Machine-learning estimates, not calculations

cubic Cu3Au(111)/cubic Fe4N(110) stack; estimated r²SCAN+rVV10; work of separation (WoS): 2.92 J/m2
P21/c Co2Al9(001) on Cmce Ba2PdF6(100); estimated r²SCAN+rVV10 (remark: this method failed a lab check: work of separation); work of separation (WoS): 1.44 J/m2
I-42d CuAlS2(110) on Fd-3m La2Zr2O7(110); estimated r²SCAN+rVV10; work of separation (WoS): 0.98 J/m2
Sn(100) on top of KBr(110) (rock salt type); estimated r²SCAN+rVV10 (remark: this method failed a lab check: a work of adhesion's change between two substrates); interfacial cleavage energy: 0.31 J/m2
cubic PrH2(110)/hexagonal Nb3S4(10-10) stack; estimated r²SCAN+rVV10; work of separation (WoS): 1.6 J/m2
Na(110) on top of WB(112) (α-MoB type); estimated r²SCAN+rVV10 (remark: this method has passed no lab check, and failed one on pairs that react); interfacial cleavage energy: 1.48 J/m2
orthorhombic Co2Si(100)/monoclinic BiO2(111) stack; estimated r²SCAN+rVV10 (remark: this method failed a lab check: work of separation); work of separation (WoS): 4.02 J/m2
tetragonal VNi3(101)/orthorhombic Ga(111) stack; estimated r²SCAN+rVV10; work of separation (WoS): 4.05 J/m2
cubic Li2O(111)/hexagonal BeO(0001)B stack; estimated r²SCAN+rVV10; work of separation (WoS): 2.11 J/m2
cubic FeNi3(111)/cubic Mg2Sn(111) stack; estimated r²SCAN+rVV10 (remark: this method failed a lab check: work of separation); work of separation (WoS): 1.97 J/m2
Ir(111) on top of CaTiO3(100) (orthorhombic perovskite type); estimated r²SCAN+rVV10 (remark: this method failed a lab check: a work of adhesion's change between two substrates); interfacial cleavage energy: 1.06 J/m2
cubic RuAl(111)/trigonal MgCl2(0001) stack; estimated r²SCAN+rVV10 (remark: this method failed a lab check: work of separation); work of separation (WoS): 0.45 J/m2
hexagonal Re(10-10)/hexagonal Ru(0001) stack; estimated r²SCAN+rVV10; work of separation (WoS): 5.46 J/m2
I4/mmm Y2BiO2(101) on I4/mmm Gd2BiO2(103); estimated r²SCAN+rVV10; work of separation (WoS): 1.29 J/m2
P21/c As2S3(010) on P63/mmc WS2(0001); estimated r²SCAN+rVV10; work of separation (WoS): 0.27 J/m2
Pm-3m ScPd3(111) on Pm-3m SrMnO3(111); estimated r²SCAN+rVV10 (remark: this method failed a lab check: work of separation); work of separation (WoS): 2.72 J/m2
cubic LuRh2(100)/cubic HoS(100) stack; estimated r²SCAN+rVV10; work of separation (WoS): 2.33 J/m2
Rh(001) on top of N-terminated TaN(0001) (tungsten carbide structure); estimated r²SCAN+rVV10 (remark: this method has passed no lab check, and failed one on pairs that react); interfacial cleavage energy: 3.75 J/m2
cubic GaAs(100)/hexagonal ZnS(10-10) stack; estimated r²SCAN+rVV10; work of separation (WoS): 0.72 J/m2
cubic ZrMo2(100)/cubic V3Sn(100) stack; estimated r²SCAN+rVV10; work of separation (WoS): 4.65 J/m2
P63/mmc MoTe2(0001) on P-62m NaO(10-10); estimated r²SCAN+rVV10; work of separation (WoS): 0.43 J/m2
orthorhombic Ta5B6(010)/cubic KBr(100) stack; estimated r²SCAN+rVV10 (remark: this method failed a lab check: work of separation); work of separation (WoS): 0.46 J/m2
RuAl(110) on top of BaO(110) (rock salt type); estimated r²SCAN+rVV10 (remark: this method failed a lab check: a work of adhesion's change between two substrates); interfacial cleavage energy: 1.25 J/m2
tetragonal Ta2Ni(211)/hexagonal Zr5Al3C(10-11) stack; estimated r²SCAN+rVV10; work of separation (WoS): 4.24 J/m2